RuPdYO$_{5}$ in Pnnm; ML-r²SCAN and HSE06; electronic dielectric constant 9
Cr(110)/TiSi-terminated Mn5Si3-type Ti$_{5}$Si$_{3}$(0001) interface; ML-r²SCAN+rVV10 (remark: this method failed a lab check); interfacial cleavage energy 3.7 J/m²
I41/a CaZnF4(001) on R3m KNO3(11-20); ML-r²SCAN+rVV10 with HSE06 band edges; E$_{v}$(CaZnF$_{4}$) - E$_{v}$(KNO$_{3}$) -1.9 eV
VRhO$_{4}$ (100) in I4$_{1}$/amd; ML-r²SCAN+rVV10; valence band maximum below the vacuum level 6.7 eV